These calculated values have been blurred a little, so none is exact

approximate HSE06 hybrid DFT run on monoclinic HfO2 [P21/c], Al on Hf's site next to Ti on Hf's site finished: binding energy (isolated defects minus complex) for Al_{Hf}⁰ + Ti_{Hf}⁰ ⇌ (Al_{Hf}–Ti_{Hf})⁰ = 0.05 eV